Properties predicted by machine learning for possibly hypothetical materials

ML-r²SCAN+rVV10 run on Li (110) on CrB-structured TaB (111) (remark: this method failed a lab check) finished: interfacial cleavage energy = 2.30 J m⁻²
ML-r²SCAN+rVV10 run on Co(0001) on KTaO3(110) (cubic perovskite structure) (remark: this method failed a lab check) finished: interfacial cleavage energy = 1.15 J m⁻²
ML-r²SCAN+rVV10 run on Ru (0001) on molybdenum disilicide-structured MoSi₂ (110) (remark: this method failed a lab check) finished: interfacial cleavage energy = 5.06 J m⁻²
ML-r²SCAN+rVV10 run on Ir (111) on ilmenite-structured MgTiO₃ (0001) (remark: this method failed a lab check) finished: interfacial cleavage energy = 0.83 J m⁻²
ML-r²SCAN+rVV10 run on Ag(001) on LiTaO3(11−20) (lithium niobate structure) (remark: this method failed a lab check) finished: interfacial cleavage energy = 0.73 J m⁻²
ML-r²SCAN+rVV10 run on Sn(100) on Y2Si2O7(111) (thortveitite structure) (remark: this method failed a lab check) finished: interfacial cleavage energy = 0.49 J m⁻²
ML-r²SCAN+rVV10 run on Ni (111) on C-terminated ζ-Fe2N-structured W₂C (110) (remark: this method failed a lab check) finished: interfacial cleavage energy = 3.71 J m⁻²
ML-r²SCAN+rVV10 run on Pt (001) on Al-terminated 211 MAX-structured Ti₂AlN (0001) (remark: this method failed a lab check) finished: interfacial cleavage energy = 5.35 J m⁻²
ML-r²SCAN+rVV10 run on Cr (110) on rock salt-structured HfC (110) (remark: this method failed a lab check) finished: interfacial cleavage energy = 4.64 J m⁻²
ML-r²SCAN+rVV10 run on Au (001) on rock salt-structured KCl (001) (remark: this method failed a lab check) finished: interfacial cleavage energy = 0.41 J m⁻²
ML-r²SCAN+rVV10 run on Ba (110) on bismite-structured Bi₂O₃ (−101) (remark: this method failed a lab check) finished: interfacial cleavage energy = 2.01 J m⁻²
ML-r²SCAN+rVV10 run on Pt₃Sn (111) on fluorite-structured CaF₂ (110) (remark: this method failed a lab check) finished: interfacial cleavage energy = 0.57 J m⁻²